zinc indium oxide ZnIn2O4 [P2_1/c], oxygen vacancy
functional: ML-r2SCAN with HSE06 band edges
remark: further charges may be stable
acceptor ionization energy (0/1-): 2.82 eV

copper tantalum fluoride CuTaF6 [R-3], (11-26)-oriented surface
functional: ML-r2SCAN+rVV10
specific surface energy: 0.29 J/m²

P21/c As2Se3(010) on P-31m SrSb2O6(10-12)
functional: ML-r2SCAN+rVV10 with HSE06 band edges
VBM of the film relative to the substrate: 2.66 eV

copper zinc phosphide Cu4ZnP10 [R3m]
functional: ML-r2SCAN
formation energy per atom: -0.15 eV/atom

AgBiMg3Ni4Sr [P4/mmm]
functional: ML-HSE06
estimated Eg: 0.00 eV

ordered Ge0.5Si0.5S2 [I-4], (110)-oriented surface
functional: ML-r2SCAN
specific surface energy: 0.49 J/m²

barium zinc germanide Ba2Zn6Ge3 [P-62m]
functional: ML-r2SCAN
αV/3 at 300 K: 19.3 10⁻⁶/K

Zn(0001) on Ti-ended PbTiO3(100) (tetragonal perovskite structure)
functional: ML-r2SCAN+rVV10 with HSE06 band edges
n-SBH: 0.76 eV

Hg4OF6 [P42/nmc]
functional: ML-HSE06
optical dielectric constant: 3.40

ordered Ge0.5Si0.5As [P2/m], silicon vacancy hopping, ion charge: 2, path: the easiest
functional: ML-HSE06 on a learned potential's paths
diffusion energy barrier: 0.98 eV

Ag(111)/ML Bi2Te3
functional: ML-r2SCAN+rVV10
Wad (unrelaxed): 0.80 J/m²

CsTlAg2Mn6Te8 [Pmc21], (100) surface
functional: ML-r2SCAN+rVV10
ionization potential: 4.51 eV